orthorhombic RbI (rubidium iodide) (Cmcm, no. 63), (0 0 1) surface plane / ML-r2SCAN+rVV10 / estimated band gap at the surface: 4.09 eV